Machine-learning estimates (not calculations).

Compound	Symmetry	System	Theory	Defect formation energy [eV]
Mo2Ge	P42/mnm	neutral Mo vacancy, Mo-rich	ML-r2SCAN	0.97